crystal  space group  functional  hole density of states mass [m_e]
LiPO$_2$Cl$_2$  P-1  ML-r2SCAN  9.5
C$_{12}$H$_{14}$O$_4$Zn  Cc  ML-r²SCAN+rVV10  10.9